Learned estimates of DFT results for possibly hypothetical materials (not calculations):

Calculations on hexagonal Ag₁₂Cu₁₂Ga₃Ge₄V [No. 194] with ML-r2SCAN meta-GGA yield a G of 34.2 GPa.

With ML-r2SCAN meta-GGA, we obtain for the andalusite-type Al₂GeO₅(011) surface (from the bulk band edges) an ionization energy of 8.15 eV.

With ML-r2SCAN meta-GGA, we obtain for rhombohedral NbRh₆Ta [No. 155] an intraband plasma frequency of 4.86 eV.

Calculations on P3₁21 Se (10-10) deposited on P-3c1 Mg₄Nb₂O₉ (0001) with ML-r2SCAN+rVV10 with HSE06 band edges yield a band offset VBM(Se) − VBM(Mg₄Nb₂O₉) of 1.08 eV.

With ML-r2SCAN+rVV10, we obtain for amorphous Si60Al25B15 oxide (remark: a learned potential made the glass) a volumetric mass density of 2.27 g/cm^3.

With ML-r2SCAN with HSE06's shift, we obtain for amorphous S71Pb18Ti11 oxide (remark: a learned potential made the glass; this method failed a lab check) an estimated Tauc gap of 4.15 eV.

With ML-r2SCAN meta-GGA, we obtain for cubic InRhTb₄ [No. 216] an intraband plasma frequency of 1.28 eV.

With ML-r2SCAN meta-GGA, we obtain for orthorhombic Ag₂CdS₇Si₂Sn [No. 31] (temperature: 300 K) an isotopically pure lattice thermal conductivity of 0.64 W/(m·K).

With ML-r2SCAN, without spin-orbit coupling, over all directions, we obtain for monoclinic Li₃Mg₂O₆Sb [No. 12] a conduction-band effective mass of 0.52 m0.

With ML-r2SCAN meta-GGA, we obtain for Ru₃Cr on top of a-ZrO₂ (remark: a learned potential made the glass; this method failed a lab check) an EWF of 4.35 eV.

Calculations on Pa-3 PtSe₂ (100) with a Fm-3m Ag (100) overlayer with ML-r2SCAN+rVV10 with HSE06 band edges (remark: this method failed a lab check) yield a barrier height Φ_Bn of 0.32 eV.

With ML-HSE06 + spin-orbit coupling, we obtain for the In₀.₂₅Al₀.₇₅N/Mg₀.₂₅Cd₀.₀₆₂₅Zn₀.₆₈₇₅O heterojunction grown on Al₀.₁₈₇₅Ga₀.₈₁₂₅N(10−10) (remark: this method failed a lab check) a band offset CBM(Mg₀.₂₅Cd₀.₀₆₂₅Zn₀.₆₈₇₅O) − CBM(In₀.₂₅Al₀.₇₅N) of -0.26 eV.